C₂₂H₂₆MnN₄O₆ in C2 by ML-r2SCAN+rVV10 → hole mass 29 m_e